Estimated by a model fitted to DFT

With estimated HSE06, we obtain for Sb on W's site next to Y on W's site in 2H-WS2 [P63/mmc] a binding energy (positive if they attract) (Sb_W(-1) + Y_W(-2) → Sb_W–Y_W(-3)) of -0.86 eV.
With estimated HSE06, we obtain for the silver–lithium complex (Ag_{Si}–Liᵢ) in beta-SiC a binding energy (positive if they attract) (Ag_Si(-2) + Li_i(+1) → Ag_Si–Li_i(-1)) of 1.65 eV.
With estimated HSE06, we obtain for the beryllium–calcium complex (Be_{Si}–Ca_{Si}) in sinoite (Si₂N₂O) a binding energy (positive if they attract) (between neutral defects) of 2.39 eV.
Calculations on the carbon–tantalum complex (C_{N}–Ta_{B}) in cubic BN with surrogate HSE06 yield a binding energy (positive if they attract) (Fermi level at the conduction band's bottom) of -0.1 eV.
Calculations on the arsenic–gallium complex (As_{In}–Ga_{P}) in zinc-blende InP [F4̄3m, no. 216] with ML-predicted HSE06 yield a binding energy (positive if they attract) (between neutral defects) of 1.93 eV.
Calculations on the sulfur–cobalt complex (S_{O}–Coᵢ) in wurtzite BeO with estimated HSE06 yield a binding energy (positive if they attract) (S_O(0) + Co_i(+2) → S_O–Co_i(+2)) of 0.45 eV.
With ML-predicted HSE06, we obtain for the nitrogen–silicon complex (N_{Sb}–Si_{Ga}) in zinc-blende GaSb [F4̄3m, no. 216] a binding energy (positive if they attract) (between neutral defects) of 0.13 eV.
Calculations on the fluorine–lithium complex (F_{C}–Liᵢ) in cubic diamond (C) with ML-estimated HSE06 yield a binding energy (positive if they attract) (between neutral defects) of 5.29 eV.
With ML-predicted HSE06, we obtain for the fluorine–molybdenum complex (F_{O}–Mo_{Sn}) in tetragonal rutile SnO₂ a binding energy (positive if they attract) (F_O(+1) + Mo_Sn(+1) → F_O–Mo_Sn(+2)) of -0.39 eV.
With ML-predicted HSE06, we obtain for the barium–hafnium complex (Ba_{Si}–Hf_{Si}) in beta-Si₃N₄ [P6₃/m, no. 176] a binding energy (positive if they attract) (Fermi level at the valence band's top) of 0.58 eV.
Calculations on the carbon–niobium complex (C_{Ge}–Nb_{Ge}) in diamond-cubic Ge with ML-HSE06 yield a binding energy (positive if they attract) (C_Ge(0) + Nb_Ge(-1) → C_Ge–Nb_Ge(-1)) of 0.62 eV.
With ML-predicted HSE06, we obtain for the hafnium–lithium complex (Hf_{Al}–Li_{Al}) in theta-Al₂O₃ a binding energy (positive if they attract) (Fermi level at the valence band's top) of -0.21 eV.
Calculations on the silver–bismuth complex (Ag_{Si}–Bi_{Si}) in Si-I with ML-estimated HSE06 yield a binding energy (positive if they attract) (Ag_Si(-1) + Bi_Si(+1) → Ag_Si–Bi_Si(0)) of 0.84 eV.
Calculations on the antimony–scandium complex (Sb_{Zr}–Sc_{Zr}) in m-ZrO₂ with ML-predicted HSE06 yield a binding energy (positive if they attract) (Sb_Zr(+1) + Sc_Zr(-1) → Sb_Zr–Sc_Zr(0)) of 0.28 eV.
With ML-HSE06, we obtain for a substitutional zinc impurity at the scandium site neighboring a vanadium interstitial defect in cubic Sc₂O₃ [Ia3̄, no. 206] a binding energy (positive if they attract) (Zn_Sc(-1) + vanadium_i(+2) → Zn_Sc–vanadium_i(+1)) of 1.32 eV.
Calculations on La on Ti's site next to a vacancy of Ti in rutile TiO2 [P42/mnm] with ML-HSE06 yield a binding energy (positive if they attract) (La_Ti(-1) + v_Ti(0) → La_Ti–v_Ti(-1)) of 0.59 eV.
With ML-HSE06, we obtain for the titanium–cobalt complex (Ti_{Zn}–Coᵢ) in zincite (ZnO) a binding energy (positive if they attract) (Fermi level at the conduction band's bottom) of -0.11 eV.
With surrogate HSE06, we obtain for the tin–tellurium complex (Sn_{Ga}–Te_{P}) in zinc-blende GaP a binding energy (positive if they attract) (between neutral defects) of -0.24 eV.
With ML-HSE06, we obtain for the silver–hydrogen complex (Ag_{Si}–Hᵢ) in alpha-quartz SiO₂ a binding energy (positive if they attract) (Ag_Si(-3) + H_i(+1) → Ag_Si–H_i(-2)) of 4.09 eV.
Calculations on the silicon–cobalt complex (Si_{As}–Coᵢ) in zinc-blende GaAs [F4̄3m, no. 216] with ML-predicted HSE06 yield a binding energy (positive if they attract) (Si_As(-1) + Co_i(+1) → Si_As–Co_i(0)) of 0.48 eV.
With ML-HSE06, we obtain for the potassium–lithium complex (K_{Al}–Liᵢ) in wurtzite AlN a binding energy (positive if they attract) (between neutral defects) of 5.25 eV.
With ML-predicted HSE06, we obtain for the arsenic–zirconium complex (As_{Mo}–Zr_{Mo}) in 2H-MoS₂ a binding energy (positive if they attract) (As_Mo(+1) + Zr_Mo(-2) → As_Mo–Zr_Mo(-1)) of 0.95 eV.
With estimated HSE06, we obtain for Be on In's site next to Ca on In's site in bixbyite In2O3 [Ia-3] a binding energy (positive if they attract) (Fermi level at the host's own trapped hole's level) of 1.06 eV.
Calculations on the fluorine–iron complex (F_{N}–Feᵢ) in wurtzite GaN with ML-estimated HSE06 yield a binding energy (positive if they attract) (F_N(0) + Fe_i(0) → F_N–Fe_i(0)) of 0.89 eV.
Calculations on the titanium–titanium complex (Ti_{Mg}–Ti_{Mg}) in cubic MgO [Fm3̄m, no. 225] with surrogate HSE06 yield a binding energy (positive if they attract) (Fermi level at the valence band's top) of -1.71 eV.
Calculations on the scandium–yttrium complex (Sc_{Zr}–Y_{Zr}) in monoclinic HfZrO₄ [Pc, no. 7] (an ordered alloy) with ML-predicted HSE06 yield a binding energy (positive if they attract) (Sc_Zr(-1) + Y_Zr(-1) → Sc_Zr–Y_Zr(-2)) of -0.15 eV.
With surrogate HSE06, we obtain for the hafnium–sodium complex (Hf_{Zr}–Na_{Zr}) in tetragonal ZrSiO₄ [I4₁/amd, no. 141] a binding energy (positive if they attract) (between neutral defects) of 0.1 eV.
With surrogate HSE06, we obtain for the iron–lanthanum complex (Fe_{Ti}–La_{Sr}) in antiferrodistortive SrTiO₃ a binding energy (positive if they attract) (Fe_Ti(+1) + La_Sr(+1) → Fe_Ti–La_Sr(+2)) of -0.08 eV.
Calculations on As on O's site next to Si on O's site in InGaZnO4 [P2/m] (an ordered alloy) with ML-HSE06 yield a binding energy (positive if they attract) (Fermi level at the conduction band's bottom) of 0.37 eV.
With surrogate HSE06, we obtain for Nb on Hf's site next to interstitial Cu in monoclinic HfO2 [P21/c] a binding energy (positive if they attract) (Nb_Hf(+1) + Cu_i(+2) → Nb_Hf–Cu_i(+3)) of -0.32 eV.
Calculations on the carbon–lanthanum complex (C_{Ga}–La_{Ga}) in β-Ga₂O₃ with surrogate HSE06 yield a binding energy (positive if they attract) (Fermi level at the host's own trapped hole's level) of 0.62 eV.
Calculations on the beryllium–nitrogen complex (Be_{Hf}–Nᵢ) in hafnon (HfSiO₄) with ML-HSE06 yield a binding energy (positive if they attract) (Be_Hf(-2) + N_i(0) → Be_Hf–N_i(-2)) of 1.18 eV.